# Approximate values from a learned model for possibly hypothetical materials (not first-principles results)

compound	method	remark	result
AlP0.75As0.25/Mg0.5625Cd0.4375S interface (substrate: GaSb(001))	ML-HSE06 with spin–orbit coupling	this method failed a lab check	valence-band edge of AlAs0.25P0.75 above that of Cd0.4375Mg0.5625S 1.34 eV
Ga0.125In0.875As/GaSb0.25As0.75 interface (substrate: GaAs0.375P0.625(001))	ML-HSE06 with spin–orbit coupling	this method failed a lab check	valence-band edge of In0.875Ga0.125As above that of GaAs0.75Sb0.25 -0.08 eV
GaSb0.625As0.375/Al0.25In0.75As interface (substrate: GaAs(001))	ML-HSE06 with spin–orbit coupling	this method failed a lab check	valence-band edge of GaAs0.375Sb0.625 above that of In0.75Al0.25As 0.67 eV
MgS0.9375Se0.0625/ZnSe on GaAs(110)	ML-HSE06 with spin–orbit coupling	this method failed a lab check	valence-band edge of MgS0.9375Se0.0625 above that of ZnSe -1.49 eV
In0.3125Al0.6875P/InAs on GaAs(001)	ML-HSE06 with spin–orbit coupling	this method failed a lab check	valence-band edge of In0.3125Al0.6875P above that of InAs -1.10 eV
Al0.25In0.75P/AlSb interface (substrate: InP(001))	ML-HSE06 with spin–orbit coupling	this method failed a lab check	valence-band edge of In0.75Al0.25P above that of AlSb -0.96 eV
Si0.4375Ge0.4375Sn0.125/Al0.1875Ga0.8125As0.5P0.5 interface (substrate: InSb(001))	ML-HSE06 with spin–orbit coupling	this method failed a lab check	valence-band edge of Si0.4375Ge0.4375Sn0.125 above that of Al0.1875Ga0.8125As0.5P0.5 0.34 eV
AlAs/Hg0.5Zn0.5S0.3125Se0.6875 interface (substrate: MgS(110))	ML-HSE06 with spin–orbit coupling	this method failed a lab check	valence-band edge of AlAs above that of Hg0.5Zn0.5S0.3125Se0.6875 0.08 eV
AlSb0.0625As0.9375/Ga0.5In0.5As interface (substrate: ZnSe(110))	ML-HSE06 with spin–orbit coupling	this method failed a lab check	valence-band edge of AlAs0.9375Sb0.0625 above that of In0.5Ga0.5As -0.62 eV
GaP0.125As0.875/ZnS0.6875Se0.0625Te0.25 interface (substrate: GaP(001))	ML-HSE06 with spin–orbit coupling	this method failed a lab check	valence-band edge of GaAs0.875P0.125 above that of ZnS0.6875Se0.0625Te0.25 0.68 eV
Zn0.8125Cd0.1875S0.125Te0.875/InP0.75As0.25 interface (substrate: Zn0.375Cd0.625Se(001))	ML-HSE06 with spin–orbit coupling	this method failed a lab check	valence-band edge of Zn0.8125Cd0.1875S0.125Te0.875 above that of InAs0.25P0.75 0.30 eV
In0.5625Al0.0625Ga0.375As/Ga0.375In0.625As interface (substrate: InP(001))	ML-HSE06 with spin–orbit coupling	this method failed a lab check	valence-band edge of In0.5625Al0.0625Ga0.375As above that of In0.625Ga0.375As -0.05 eV